Machine-learning estimates, not calculations

Formula; Space group; Case; Method; Remark; Result
ZnTe; F-43m; Re migration by the interstitial mechanism, zinc-blende, charge +1; surrogate HSE06; -; migration barrier 1.18 eV
hexagonal boron nitride; -; As(B)-Si(B); ML-estimated HSE06; -; binding energy (positive if they attract) (As_B(0) + Si_B(0) → As_B–Si_B(0)) 0.61 eV
hexagonal gallium nitride; -; Mn(Ga)-Fe(i); surrogate HSE06; -; binding energy (positive if they attract) (Mn_Ga(0) + Fe_i(+1) → Mn_Ga–Fe_i(+1)) 1.01 eV
monoclinic ordered Hf0.5Zr0.5O2; Pc; Ti(Hf)-W(Zr), alloy with ordered site occupancy; estimated HSE06; -; binding energy (positive if they attract) (Ti_Hf(-1) + W_Zr(0) → Ti_Hf–W_Zr(-1)) 0.1 eV
wurtzite aluminum nitride; P63mc; Fe(i)-H(i); ML-estimated HSE06; shallow levels aren't counted; transition level below conduction band (+2/+1) 3.39 eV
quartz (silica); P3221; Br(O)-V(Si); ML-predicted HSE06; -; binding energy (positive if they attract) (Br_O(+1) + v_Si(-4) → Br_O–v_Si(-3)) 5.79 eV
cubic yttrium oxide; -; Mn(i)-O(i); surrogate HSE06; shallow levels aren't counted; transition level above valence band (+1/0) 2.19 eV
monoclinic InGaZnO4 (IGZO); P2/m; Ba(Zn)-La(Zn), alloy with ordered site occupancy; ML-predicted HSE06; shallow levels aren't counted; transition level above valence band (+2/+1) 0.23 eV
tetragonal ZrSiO4 (zirconium silicate); I41/amd; V(O)-C(i); surrogate HSE06; -; binding energy (positive if they attract) (Fermi level at mid-gap) 2.11 eV
A-lanthanum oxide; -; Zr(La)-F(i); ML-predicted HSE06; -; binding energy (positive if they attract) (between neutral defects) 4.33 eV
fluorite-type calcium fluoride; Fm-3m; migration of the Sb interstitial, q = +5; surrogate HSE06; -; migration barrier 2.92 eV
4H-silicon carbide; -; Si(C)-V(Si); ML-HSE06; shallow levels aren't counted; transition level above valence band (+3/+2) 0.02 eV
ZnO; P63mc; Zr migration by the interstitial mechanism, wurtzite, charge +2; ML-predicted r2SCAN; -; migration barrier 1.05 eV
rutile GeO2; P42/mnm; Ti on Ge's site next to interstitial N; surrogate HSE06; shallow levels aren't counted; transition level above valence band (+2/+1) 1.04 eV
diamond-cubic Ge; Fd-3m; Si on Ge's site next to interstitial N; ML-predicted HSE06; -; binding energy (positive if they attract) (Si_Ge(0) + N_i(-1) → Si_Ge–N_i(-1)) 0.54 eV
β-Ga2O3; C2/m; interstitial H next to interstitial Na; ML-HSE06; shallow levels aren't counted; transition level above valence band (+2/0) 4.07 eV